Estimated by a model fitted to DFT

compound  space group  system  functional  result
monoclinic HfO2  -  Sc_Hf-Si_Hf complex  ML-predicted HSE06  binding energy of the pair in charge state -3 -0.19 eV
alpha-Al2O3  R-3c  tantalum at an aluminum site beside a tin atom occupying an aluminum site  ML-estimated HSE06  complex binding energy, Sn_Al(-1) + Ta_Al(-1) → Sn_Al–Ta_Al(-2) 0.93 eV
4H-SiC  -  single O atom replacing C with the Zr_Si substitutional defect as its nearest neighbour  surrogate HSE06  binding energy (positive if they attract) (O_C(0) + Zr_Si(-1) → O_C–Zr_Si(-1)) 2.01 eV